Q: What does ML-r2SCANh give for TiSn23N32 (space group C2/m)?
A: The ΔEf is 0.01 eV per atom.

Task: estimate the ML-HSE result for TlTaNb12O33 (space group Pmmm).
Answer: ε∞ 4.41